Values estimated by a neural network for possibly hypothetical materials (not first-principles results).

ML-r2SCAN gives YCo2In in Fm-3m a plasma frequency of 2.59 eV.